# A fitted model's guesses for known or invented materials

* Ni3B (011) on a NbAs (001) substrate: ML-r²SCAN+rVV10 work function difference (Ni3B minus NbAs) 0.8 eV
* Na (110) on a NdMg2 (110) substrate, lattice match 3: ML-r²SCAN+rVV10 work function difference (Na minus NdMg2) -0.4 eV